A S vacancy in magnesium zinc sulfide (MgZnS2) [Pna21, no. 33] was studied in ML-r2SCAN+rVV10 with HSE06 band edges (remark: further charges may be stable), where its acceptor level (0/−) above E_v equals 3.7 eV. Antisite Rb on the Cd sublattice in rubidium cadmium fluoride (Rb3Cd2F7) [I4/mmm, no. 139] was studied in ML-r2SCAN with HSE06 band edges (remark: further charges may be stable), where its acceptor level (0/−) above E_v equals 1.8 eV. Within ML-HSE06, a F-for-O substitution in copper tungsten oxide (Cu2WO4) [P-1, no. 2] (remark: further charges may be stable) is found to have an acceptor level (0/−) above E_v of 1.9 eV. An Ac vacancy in thallium actinium sulfide (TlAcS2) [R-3m, no. 166] was studied in ML-HSE06 (remark: further charges may be stable), where its acceptor level (0/−) above E_v equals 0.1 eV. Within ML-DD-RSH-CAM, a N-for-O substitution in YOF [R-3m, no. 166] (remark: further charges may be stable) is found to have an acceptor level (0/−) above E_v of 3.8 eV. An O-for-S substitution in Ag2MgGeSe3S [Cm, no. 8] was studied in ML-DD-RSH-CAM (remark: further charges may be stable), where its acceptor level (0/−) above E_v equals 1.7 eV. Within ML-r2SCAN with HSE06 band edges, Si on As's site in LiAl6AgSb2As2Se4 [P-4m2] (remark: further charges may be stable) is found to have an acceptor level (0/−) above E_v of 0.3 eV. Within ML-r2SCAN with HSE06 band edges, a C-for-N substitution in indium gallium nitride (InGa3N4) [Cm, no. 8] (remark: further charges may be stable) is found to have an acceptor level (0/−) above E_v of 0.7 eV. Antisite Se on the In sublattice in InSbSe3 [C2/m, no. 12] was studied in ML-r2SCAN+rVV10 with HSE06 band edges (remark: further charges may be stable), where its acceptor level (0/−) above E_v equals 0.4 eV. A Sb-for-Se substitution in InGeSe [R-3m, no. 166] was studied in ML-r2SCAN+rVV10 with HSE06 band edges (remark: further charges may be stable), where its acceptor level (0/−) above E_v equals 0.0 eV. A N-for-O substitution in Rb2Bi2(SeO3)3F2 [Cm, no. 8] was studied in ML-r2SCAN with HSE06 band edges (remark: further charges may be stable), where its acceptor level (0/−) above E_v equals 1.5 eV. Within ML-r2SCAN with HSE06 band edges, N on Se's site in La2Ag2O2TeSe [P4mm] (remark: further charges may be stable) is found to have an acceptor level (0/−) above E_v of 0.5 eV. A Be-for-B substitution in KNa2BO3 [Pmmn, no. 59] was studied in ML-HSE06 (remark: further charges may be stable), where its acceptor level (0/−) above E_v equals 1.5 eV. Within ML-r2SCAN with HSE06 band edges, a S vacancy in magnesium tungsten sulfide (MgW3S4) [P-1, no. 2] (remark: further charges may be stable) is found to have an acceptor level (0/−) above E_v of 1.5 eV. Within ML-r2SCAN with HSE06 band edges, interstitial H in ZnAu2F8 [P21/c] (remark: further charges may be stable) is found to have an acceptor level (0/−) above E_v of 3.5 eV. A P-for-Se substitution in AlSiSe3 [P-31m, no. 162] was studied in ML-r2SCAN+rVV10 with HSE06 band edges (remark: further charges may be stable), where its acceptor level (0/−) above E_v equals 0.9 eV. Within ML-r2SCAN with HSE06 band edges, N on O's site in Li8PbO6 [R-3] (remark: further charges may be stable) is found to have an acceptor level (0/−) above E_v of 2.4 eV. Within ML-r2SCAN with HSE06 band edges, antisite S on the Sr sublattice in LiSr4SiS4 [Pban, no. 50] (remark: further charges may be stable) is found to have an acceptor level (0/−) above E_v of 0.9 eV. Within ML-r2SCAN with HSE06 band edges, an As-for-S substitution in SiS2 [I-42d, no. 122] (remark: further charges may be stable) is found to have an acceptor level (0/−) above E_v of 2.3 eV. A Li-for-Sr substitution in δ-SrSiO3 was studied in ML-DD-RSH-CAM (remark: further charges may be stable), where its acceptor level (0/−) above E_v equals 2.6 eV. A C-for-O substitution in magnesium niobium oxide (Mg4Nb2O9) [P-3c1, no. 165] was studied in ML-HSE06 (remark: further charges may be stable), where its acceptor level (0/−) above E_v equals 3.2 eV. A Cu vacancy in copper zinc aluminum sulfide (CuZn2AlS4) [I-42m, no. 121] was studied in ML-r2SCAN with HSE06 band edges (remark: further charges may be stable), where its acceptor level (0/−) above E_v equals 0.3 eV. Within ML-r2SCAN with HSE06 band edges, a Zr-for-Y substitution in yttrium tungsten oxide (Y2W3O12) [Pbcn, no. 60] (remark: further charges may be stable) is found to have an acceptor level (0/−) above E_v of 5.9 eV. Within ML-r2SCAN with HSE06 band edges, a Li-for-Ga substitution in GaP3N6 [P21/c, no. 14] (remark: further charges may be stable) is found to have an acceptor level (0/−) above E_v of 1.0 eV. Within ML-HSE06, an Al-for-Si substitution in Zn2Si2As3P [C2, no. 5] (remark: further charges may be stable) is found to have an acceptor level (0/−) above E_v of 0.0 eV. Within ML-HSE06, Tl on S's site in Tl2GeS3 [P-1] (remark: further charges may be stable) is found to have an acceptor level (0/−) above E_v of 1.8 eV. Antisite Ga on the O sublattice in scandium gallium oxide (Sc4Ga2O9) [P21/c, no. 14] was studied in ML-r2SCAN with HSE06 band edges (remark: further charges may be stable), where its acceptor level (0/−) above E_v equals 4.2 eV. A N-for-Si substitution in ruthenium silicide (Ru2Si3) [Pbcn, no. 60] was studied in ML-HSE06 (remark: further charges may be stable), where its acceptor level (0/−) above E_v equals 0.6 eV. A Li-for-Cd substitution in Ag2CdSiTeSe3 [Cm, no. 8] was studied in ML-r2SCAN+rVV10 with HSE06 band edges (remark: further charges may be stable), where its acceptor level (0/−) above E_v equals 0.1 eV. A N-for-S substitution in yttrium silver tin sulfide (YAgSnS3) [C2/m, no. 12] was studied in ML-r2SCAN with HSE06 band edges (remark: further charges may be stable), where its acceptor level (0/−) above E_v equals 0.0 eV. A Co-for-Te substitution in BaTeS3 [Pnma, no. 62] was studied in ML-r2SCAN+rVV10 with HSE06 band edges (remark: further charges may be stable), where its acceptor level (0/−) above E_v equals 1.3 eV. An O-for-Se substitution in InSbSe [Pm, no. 6] was studied in ML-r2SCAN+rVV10 with HSE06 band edges (remark: further charges may be stable), where its acceptor level (0/−) above E_v equals 1.5 eV.